# Neural-network predictions for known or invented materials (not simulated directly)

Q: What does ML-r2SCAN give for a (001)-oriented surface of C22H16O (P-1)?
A: The VBM depth below vacuum is 4.86 eV.

Task: estimate the ML-r2SCAN result for amorphous Co94O6 (remark: a learned potential made the glass).
Answer: formation energy relative to the pure elements 0.03 eV per atom

Q: What does ML-HSE06 with spin–orbit coupling give for an InSb0.0625P0.9375/In0.5Al0.25Ga0.25As heterostructure on InP0.9375Sb0.0625(110) (remark: this method failed a lab check)?
A: The valence-band offset (InP0.9375Sb0.0625 minus In0.5Al0.25Ga0.25As) is -0.16 eV.

Q: What does ML-r2SCAN give for amorphous Si81B19 oxynitride with 39% N (remark: a learned potential made the glass)?
A: The static dielectric constant ε0 is 5.15.